Output of a DFT surrogate for real and hypothetical materials (not first-principles results)

Calculations on F-43m GaP (110) contacted by Pm-3m Ti3AlN (100) with ML-r2SCAN+rVV10 with HSE06 band edges (remark: this method failed a lab check) yield an electron injection barrier of 1.15 eV. With ML-r2SCAN+U, we obtain for La2UAlS6 (P4/mmm, #123) a compression modulus of 80 GPa. With ML-r2SCAN with HSE06 band edges, we obtain for Li_Mg in MgGe2O5 (P-1, #2) (remark: further charges may be stable) a (+1/0) CTL above the VBM of 0.50 eV. With ML-r2SCAN, quasi-harmonic to first order, we obtain for Cu2Pt6Zn3Si2 (I-43m) an average linear CTE at 300 K (r2SCAN) of 11.5 ppm/°C.